Machine-learning estimates, not calculations

Formula & Method & Remark & Result \\
\hline
Ag(001) on BeO(10−10) (wurtzite structure) & estimated r2SCAN+rVV10 & this method failed a lab check: a work of adhesion's change between two substrates & interface separation energy 0.58 J m⁻² \\
Pnnm OsSb2(101) on I4/mmm K2UO4(001) & estimated r2SCAN+rVV10 & - & work of separation per unit area 0.4 J m⁻² \\
P-421c Pd4S(001) on P-4m2 Si3Ge(110) [diamond structure (100)] & estimated r2SCAN+rVV10 & this method failed a lab check: work of separation & work of separation per unit area 3.96 J m⁻² \\
P6/mmm VB$_{2}$(10-11)/Fm-3m ZrN(100) & estimated r2SCAN+rVV10 & - & work of separation per unit area 2.12 J m⁻² \\
Cmcm YGe(001) on P63/mmc ZrNi3(10-10) & estimated r2SCAN+rVV10 & - & work of separation per unit area 3.11 J m⁻² \\
Fm-3m InTe(111)/P6$_{3}$/mmc Mg(0001) & estimated r2SCAN+rVV10 & - & work of separation per unit area 0.93 J m⁻² \\
C2/m Ga$_{2}$O$_{3}$(100)/F-43m TiCoSb(100) & estimated r2SCAN+rVV10 & - & work of separation per unit area 0.97 J m⁻² \\
P4$_{2}$/nmc HfO$_{2}$(001)/Pmc2$_{1}$ AlGaN$_{2}$(010) [wurtzite (10-10)] & estimated r2SCAN+rVV10 & - & work of separation per unit area 1.72 J m⁻² \\